Surrogate-model predictions

Q: What does ML-estimated HSE06 give for a complex of Fe at a Zn site and Ga replacing a Zn atom in wurtzite ZnO in P63mc (remark: shallow levels aren't counted)?
A: The E(+2/+1) − E_VBM is 1.32 eV.